Estimated by a model fitted to DFT

| Compound | Functional | Remark | Work of separation [J/m2] |
|---|---|---|---|
| PtSe2 (0001)/Sb2TeSe2 (0001) | ML-predicted r2SCAN+rVV10 | this method failed a lab check: work of separation | 0.31 |
| HfH2 (101)/LuPO4 (110) | ML-predicted r2SCAN+rVV10 | this method failed a lab check: work of separation | 1.09 |
| Mo3Ge (111)/SnSe2 (0001) | ML-predicted r2SCAN+rVV10 | this method failed a lab check: work of separation | 3.31 |
| Rh (111) on TaN-terminated TaN (0001) (ε-TaN type) | ML-predicted r2SCAN+rVV10 | this method has passed no lab check, and failed one on pairs that react | 3.18 |
| Hf(0001) on In2O3(11−20) (corundum structure) | ML-predicted r2SCAN+rVV10 | this method failed a lab check: a work of adhesion's change between two substrates | 4.79 |
| AlB2 (0001)/TaS2 (0001) | ML-predicted r2SCAN+rVV10 | - | 0.93 |
| Co2MnGa (110)/Y2BiO2 (001) | ML-predicted r2SCAN+rVV10 | - | 2.7 |
| P63/m Si3N4(10-10) on P213 RuGe(110) | ML-predicted r2SCAN+rVV10 | - | 1.93 |